Rough figures, taken from calculations and perturbed at random.

For a system consisting of Te-vacancy-assisted migration of Te-site Cl in zinc-blende ZnTe (F4̄3m, 3+ charge state) (remark: The guest and the vacancy have formal charges of one sign, so they may repel, and be kept together only by the definition; The lowest form's or the saddle's largest moves, in the smaller cell and then in HSE06, add up to over 0.8 Å, so HSE06's value is less sure), the approximate HSE maximum saddle-point energy of jumps in which the solute moves is about 0.09 eV.
In approximate r²SCAN, the maximum saddle-point energy of jumps in which the solute moves associated with Zn migration by the vacancy mechanism in BAs (F-43m, zinc-blende, on B's site, paired with a vacancy of B, charge -4) (remark: The guest and the vacancy have formal charges of one sign, so they may repel, and be kept together only by the definition; In r2SCAN a form with the empty site further from the guest, or the host further rearranged, lies up to 0.2 eV below the lowest compact form; The r2SCAN search in 216 sites also met a path whose top is at only about 3.1 eV) is about 1.3 eV.
In the case of Mg-vacancy-assisted migration of Mg-site Ca in rock-salt MgO (Fm3̄m, 2- charge state), the maximum saddle-point energy of jumps in which the solute moves from approximate r²SCAN is about 3.3 eV.
As for O-vacancy-assisted migration of O-site C in α-quartz GeO₂ (P3₁21, neutral charge state, unpaired electrons: 2), the maximum saddle-point energy of jumps in which the solute moves with approximate HSE comes out at 2.52 eV.
Within the approximate r²SCAN approximation, the maximum saddle-point energy of jumps in which the solute moves for Ga-vacancy-assisted migration of Ga-site Be in wurtzite GaN (P6₃mc, 4- charge state) (remark: The guest and the vacancy have formal charges of one sign, so they may repel, and be kept together only by the definition) takes the value about 1.82 eV.
The approximate r²SCAN result for the maximum saddle-point energy of jumps in which the solute moves of Au migration by the vacancy mechanism in Ti (P63/mmc, hcp, on Ti's site, paired with a vacancy of Ti) is 0.71 eV.
When Te-vacancy-assisted migration of Te-site As in zinc-blende ZnTe (F4̄3m, 1+ charge state) is treated with approximate r²SCAN, the maximum saddle-point energy of jumps in which the solute moves is about 2.3 eV.
Within the approximate HSE approximation, the maximum saddle-point energy of jumps in which the solute moves for In migration by the vacancy mechanism in Y2O3 (Ia-3, bixbyite, on Y's site, paired with a vacancy of Y, charge -3) takes the value 2.04 eV.
For Pt-vacancy-assisted migration of Pt-site Al in fcc Pt (Fm3̄m), the approximate r²SCAN maximum saddle-point energy of jumps in which the solute moves is about 0.66 eV.
The maximum saddle-point energy of jumps in which the solute moves obtained with approximate r²SCAN for P-vacancy-assisted migration of P-site N in zinc-blende GaP (F4̄3m, 1- charge state) is about 2.4 eV.
The maximum saddle-point energy of jumps in which the solute moves obtained with approximate r²SCAN for O-vacancy-assisted migration of O-site C in polar orthorhombic HfO₂ (Pca2₁, neutral charge state) is 1.64 eV.
Applied to vanadium migration by the vacancy mechanism in Ti (P63/mmc, hcp, on Ti's site, paired with a vacancy of Ti) (remark: The search reached its limit of time before it had tried every likely hop, so a lower path is likelier than usual), approximate r²SCAN gives the maximum saddle-point energy of jumps in which the solute moves as 0.47 eV.
The approximate HSE maximum saddle-point energy of jumps in which the solute moves for Hf migration by the vacancy mechanism in Al2O3 (C2/m, θ-phase, on Al's site, paired with a vacancy of Al, charge -2) is about 1.9 eV.
